Al0.9375In0.0625Sb/In0.75Al0.25As0.125P0.875, (001) orientation, at the in-plane lattice constant of InP; ML-HSE06+SOC (remark: this method failed a lab check); hole barrier from the first layer into the second: 0.97 eV
MgS/Ge0.40625Si0.59375, (110) orientation, at the in-plane lattice constant of GaAs; ML-HSE06+SOC (remark: this method failed a lab check); hole barrier from the first layer into the second: -2.39 eV
Cd0.5625Hg0.4375S/InP, (001) orientation, at the in-plane lattice constant of In0.25Al0.75As0.5Sb0.5; ML-HSE06+SOC (remark: this method failed a lab check); hole barrier from the first layer into the second: -0.48 eV
Al0.125Ga0.875As0.5625Sb0.4375/In0.1875Al0.8125As0.6875Sb0.3125 on GaAs0.25Sb0.75(110); ML-HSE06+SOC (remark: this method failed a lab check); hole barrier from the first layer into the second: 0.39 eV
Ga0.75In0.25P/Ga0.3125Al0.6875As, (001) orientation, at the in-plane lattice constant of GaAs; ML-HSE06+SOC (remark: this method failed a lab check); hole barrier from the first layer into the second: 0.00 eV
AlSb0.875As0.125/In0.0625Al0.9375As0.5625Sb0.4375, (001) orientation, at the in-plane lattice constant of Hg0.625Mg0.375S; ML-HSE06+SOC (remark: this method failed a lab check); hole barrier from the first layer into the second: 0.39 eV
InP0.625As0.375/AlP, (001) orientation, at the in-plane lattice constant of GaSb; ML-HSE06+SOC (remark: this method failed a lab check); hole barrier from the first layer into the second: 0.20 eV
Mg0.25Zn0.75O/AlN on GaN(0001); ML-HSE06+SOC (remark: this method failed a lab check); hole barrier from the first layer into the second: 0.41 eV
In0.625Ga0.375As0.5P0.5/In0.5Al0.5As0.6875Sb0.3125, (110) orientation, at the in-plane lattice constant of InP; ML-HSE06+SOC (remark: this method failed a lab check); hole barrier from the first layer into the second: -0.39 eV
In0.25Ga0.75As/In0.5625Al0.25Ga0.1875As0.0625P0.9375 on GaAs(001); ML-HSE06+SOC (remark: this method failed a lab check); hole barrier from the first layer into the second: 0.64 eV
GaAs/Ga0.3125Al0.6875As, (110) orientation, at the in-plane lattice constant of Ge; ML-HSE06+SOC (remark: this method failed a lab check); hole barrier from the first layer into the second: 0.40 eV
Ga0.0625In0.9375As/In0.375Al0.625As0.4375Sb0.5625, (110) orientation, at the in-plane lattice constant of GaSb; ML-HSE06+SOC (remark: this method failed a lab check); hole barrier from the first layer into the second: -0.14 eV